Estimated by a model fitted to DFT

Formula, Case, Method, "Pair binding energy (Be_Hf′ + O_i^× → (Be_Hf-O_i)′, energy cost of separating the pair) [eV]"
monoclinic hafnium dioxide, O self-interstitial complexed with a Be substitutional on Hf (O_i–Be_Hf), ML-HSE06, 1.49